According to ML-r2SCAN+SOC, K3RbIn2Cl6 (C2/m) has a k-linear spin-splitting coefficient of the valence band of 0.000 eV Å.